## Ba6Nb2O11 (space group P1)
ML-r2SCAN results
optical dielectric constant: 4.02

## amorphous SiO2-La2O3-ZrO2 (26.6 mol% La2O3 and 15.2 mol% ZrO2, balance SiO2)
ML-r2SCAN results
remark: a learned potential made the glass
static dielectric constant ε_0: 14.4

## amorphous In2O3-WO3-Al2O3 (43.4 mol% In2O3 and 11.6 mol% Al2O3, balance WO3)
ML-r2SCAN+rVV10 results
remark: a learned potential made the glass
Young's modulus: 83 GPa

## Ag2GaSbS4 (space group Pmn21), Ga on Ag's site
ML-HSE06 results
remark: further charges may be stable
(−1/0) defect level above the top of the valence band: 1.80 eV

## hexagonal InCd (space group #191)
ML-r2SCAN+rVV10 results
E_form: 0.04 eV per atom

## monoclinic AlCr7P12 (space group #6)
ML-r2SCAN, quasi-harmonic to first order results
α_V/3 at 300 K (r2SCAN): 8.5 ppm/°C

## Si0.1875Ge0.8125/Si0.96875Ge0.03125 heterojunction, (110) orientation, at the in-plane lattice constant of Ge
ML-HSE06 with spin–orbit coupling results
remark: this method failed a lab check
E_c(Si0.96875Ge0.03125) - E_c(Si0.1875Ge0.8125): -0.45 eV

## trigonal SrMg2Sb2 (0001) on a hexagonal Hf (0001) substrate
ML-r2SCAN+rVV10 results
remark: this method failed a lab check
interfacial work of separation: 1.94 J/m2

## Cu (copper), isolated In solute atom
ML-r2SCAN results
ΔH_sol (elemental solute reference): 0.38 eV

## amorphous Se40Te23Si20Ge17
ML-r2SCAN with HSE06's shift results
remark: a learned potential made the glass; this method failed a lab check
estimated optical gap E_opt from Tauc extrapolation: 1.26 eV

## cubic Si6Cu7Zn16 (space group #225), (210)-oriented surface
ML-PBEsol results
surface formation energy: 1.11 J/m2

## hexagonal Mg2IrAg (space group #194)
ML-r2SCAN results
B_0: 100 GPa

## amorphous Sb4B3Al91S2
ML-r2SCAN with HSE06's shift results
remark: a learned potential made the glass; this method failed a lab check
estimated optical gap E_opt from Tauc extrapolation: 1.96 eV

## rhombohedral Ca8Zn4PN7 (space group #160), N vacancy
ML-r2SCAN with HSE06 band edges results
remark: further charges may be stable
(0/+1) defect level above the top of the valence band: 1.55 eV

## amorphous TiO2-SiO2-MgO (27 mol% SiO2 and 11 mol% MgO, balance TiO2)
an ML model of a learned potential results
dens.: 3.54 g/cm³

## a-Al2O3/Cd3W interface
ML-r2SCAN results
remark: a learned potential made the glass
ideal work of separation with unrelaxed surfaces: 0.62 J/m2

## β-Al1.5Ga0.5O3/β-Al2O3 heterojunction, (010) orientation, at the in-plane lattice constant of β-Al0.75In0.5Ga0.75O3
an ML model of a dielectric-dependent hybrid with spin–orbit coupling results
remark: this method failed a lab check
E_v(β-Al1.5Ga0.5O3) - E_v(β-Al2O3): 0.02 eV

## Y3Pt4Bi4 (space group Immm), (015) surface
ML-r2SCAN results
E_vac − E_F: 3.87 eV

## Ba2LaAsO6 (space group C2/m), (111) surface, from the bulk band edges
ML-r2SCAN results
E_vac − E_VBM: 5.56 eV

## Li solute in Pt at 600 K
ML-r2SCAN results
free energy of grain boundary segregation: 0.02 eV

## Ga2O3 (space group R-3c), O migration by the interstitial mechanism, path: the easiest
ML-HSE06 on a learned potential's paths results
E_m: 0.88 eV

## monoclinic PSe2 (space group #12), P vacancy, under the most favorable growth conditions for the defect
ML-r2SCAN+rVV10 with HSE06 band edges results
remark: further charges may be stable
defect formation enthalpy with the Fermi energy at midgap: 0.22 eV

## cubic GeBe3Te4 (space group #215), Te-on-Be antisite defect
ML-r2SCAN+rVV10 with HSE06 band edges results
remark: further charges may be stable
(0/+1) defect level above the top of the valence band: 0.26 eV

## orthorhombic MnPd2Cu2Au (space group #26)
ML-r2SCAN results
estimated band gap: 0.00 eV

## a-SiO2/PmO_x/a-HfO2
ML-r2SCAN results
remark: a learned potential made the glass; this method failed a lab check; the HfO2 is largely crystalline
threshold voltage shift: -0.546 V

## cubic RuAl (111) contact on trigonal Te (10-10)
ML-r2SCAN+rVV10 with HSE06 band edges results
remark: this method failed a lab check
E_c − E_F at the interface: 0.25 eV

## Al0.1875Ga0.8125N/AlP heterojunction, (10−10) orientation, at the in-plane lattice constant of Mg0.3125Zn0.6875O
ML-HSE06 with spin–orbit coupling results
remark: this method failed a lab check
E_v(Al0.1875Ga0.8125N) - E_v(AlP): -0.32 eV

## tetragonal PbThO3 (space group #129), (102)-oriented surface
ML-r2SCAN results
E_vac − E_VBM: 4.99 eV

## orthorhombic InPO4 (010) on a cubic RbHgF3 (100) substrate
ML-r2SCAN+rVV10 results
remark: this method failed a lab check
interfacial work of separation: 1.15 J/m2

## orthorhombic Rh5PdZn6 (space group #65)
ML-PBEsol with spin–orbit coupling results
bulk resistivity at room temperature: 5.5 μΩ·cm

## HZn2AuO4 (space group R-3m), (11-23) surface
ML-r2SCAN results
surface formation energy: 0.82 J/m2

## amorphous Fe55Sb42Te3
ML-r2SCAN+rVV10 results
remark: a learned potential made the glass
E_form: 0.19 eV per atom